Machine-learning estimates, not calculations

{"formula": "AlAs (110) covered by Nd2S3 (101)", "xc": "ML-estimated r2SCAN+rVV10", "work of separation [J/m²]": 0.64}